Approximate values: calculated results with some random noise added.

For amorphous Hf0.9In0.1O1.95 on a GaN substrate (remark: a learned potential made the glass; this method failed a lab check: barrier for electrons), the CBO (Hf0.9In0.1O1.95 minus GaN) at the approximate r2SCAN with hybrid band edges level of theory is 1.27 eV.
What does approximate r2SCAN with HSE06 band edges give for the n-type Schottky barrier height of Sb/diamond(100) (remark: this method failed its lab check)? about 4.29 eV.
We consider RuSb on Ge(110) (remark: this method failed its lab check), for which the approximate r2SCAN with HSE06 band edges n-type Schottky barrier height is 0.22 eV.
Density functional theory with approximate r2SCAN+rVV10 with HSE06 band edges puts the n-type Schottky barrier height for pyrite-type RuTe2(100) with a tetragonal MnAl(001) overlayer (remark: this method failed a lab check: a barrier's change between two metals on one substrate) at -0.71 eV.
For PdCu3/ZnO(0001) (remark: this method failed its lab check), the n-type Schottky barrier height expected from approximate r2SCAN with HSE06 band edges is about 0.6 eV.
Method: approximate r2SCAN+rVV10 with HSE06 band edges; property: n-type Schottky barrier height; structure: rhombohedral Al2O3(11-23) with an orthorhombic Ir2Si(010) overlayer (remark: this method failed a lab check: a barrier's change between two metals on one substrate); value: 4.56 eV.
Here the n-type Schottky barrier height for YGe/AlAs(110) (remark: this method failed its lab check) is given by approximate r2SCAN with HSE06 band edges as 0.9 eV.
[approximate r2SCAN with hybrid band edges] The CBO (Hf0.6Sc0.4O1.1N0.47 minus GaN) for amorphous Hf0.6Sc0.4O1.1N0.47 on a GaN substrate (remark: a learned potential made the glass; this method failed a lab check: barrier for electrons) is 1.13 eV.
Entry for a VSe2 contact to monolayer GaS (remark: this method failed a lab check: a barrier's change between two contacts, against spectra): approximate r2SCAN+rVV10 with HSE06 band edges n-type Schottky barrier height = about 1.75 eV.
